Estimates, from a fitted model

Each compound, then its ML-estimated volume per atom [Å³]
NaCaH4Br3O2: 17.34
Li2Ba3Mn3O10: 13.11
KHf3TaHg3O12: 13.85
KTbGeSe4 (P21, #4): 28.5
K2B3SbTe8: 30.9
Ga3BeO5: 10.30
Na2Al2Bi2O7: 14.79
RbClO2F2: 18.21